Surrogate-model predictions

TiSi2 (Fddd), Sc migration by the vacancy mechanism, C54, on Si's site, paired with a vacancy of Si
functional: estimated r²SCAN
migration barrier: 1.49 eV